Surrogate-model predictions for real and hypothetical materials (not first-principles results):

NiRh on amorphous Al2O3 by ML-r2SCAN (remark: a learned potential made the glass) → unrelaxed work of adhesion 1.5 J/m^2
V3Al deposited on a-HfO2 by ML-r2SCAN (remark: a learned potential made the glass) → unrelaxed work of adhesion 2.7 J/m^2